Estimates for ideal, clean interfaces

According to ML-r²SCAN+rVV10, rhombohedral As(0001) on top of cubic GaN(110) (remark: this method failed a lab check: work of separation) has an ideal work of separation of 0.6 J m⁻².

At the ML-r²SCAN+rVV10 level, tetragonal VNi3(001) on top of SiO2(001) [P41212] (remark: this method failed a lab check: work of separation) shows an ideal work of separation of 3.37 J m⁻².

According to ML-r²SCAN+rVV10, Fm-3m TaC(100) on P4/mmm FePd(001) has an ideal work of separation of 3.99 J m⁻².

According to ML-r²SCAN+rVV10, tetragonal Ta2Si(112) on top of cubic ScPt3(111) has an ideal work of separation of 4.37 J m⁻².

At the ML-r²SCAN+rVV10 level, R-3m HgIn(11-20) on Cmcm CrB(010) shows an ideal work of separation of 2.64 J m⁻².

At the ML-r²SCAN+rVV10 level, the TaN-terminated ε-TaN-type TaN(11−21)–Pd(001) interface (remark: this method has passed no lab check, and failed one on pairs that react) shows an ideal work of separation of 3.78 J m⁻².

At the ML-r²SCAN+rVV10 level, tetragonal ZrSiS(001) on top of tetragonal Nb4N5(001) shows an ideal work of separation of 1.12 J m⁻².

According to ML-r²SCAN+rVV10, rhombohedral Ni3S2(10-11) on top of cubic AgCl(110) (remark: this method failed a lab check: work of separation) has an ideal work of separation of 0.91 J m⁻².